Estimates for ideal, clean interfaces

We ran ML-predicted r2SCAN+rVV10 on a film of hexagonal Mg(0001) on tetragonal Sr$_{2}$TiO$_{4}$(110) (remark: this method failed a lab check: work of separation) and found that its work of separation is 0.82 J/m².
When R-3m Ti5Al2C3(0001) on Fm-3m YB12(111) is calculated with ML-predicted r2SCAN+rVV10, the work of separation is 8.25 J/m².
When a film of D022 NbGa$_{3}$(001) on hexagonal Pt$_{2}$Si$_{3}$(10$\bar{1}$0) is calculated with ML-predicted r2SCAN+rVV10, the work of separation is 2.36 J/m².
We ran ML-predicted r2SCAN+rVV10 on P42/mnm RuO2(100) on P6/mmm NbAu2(10-11) and found that its work of separation is 2.72 J/m².
When a film of L12 NbIr$_{3}$(110) on hexagonal TaSi$_{2}$(10$\bar{1}$0) is calculated with ML-predicted r2SCAN+rVV10, the work of separation is 5.77 J/m².
When the Na(110)/Ta$_{2}$Si(112) interface is calculated with ML-predicted r2SCAN+rVV10 (remark: this method has passed no lab check, and failed one on pairs that react), the work of separation is 1.39 J/m².
We ran ML-predicted r2SCAN+rVV10 on a film of D022 NbGa$_{3}$(101) on orthorhombic Cu$_{2}$GeTe$_{3}$(101) and found that its work of separation is 1.59 J/m².
When Pa-3 MgTe2(100) on Fd-3m Lu2Ti2O7(100) is calculated with ML-predicted r2SCAN+rVV10, the work of separation is 0.89 J/m².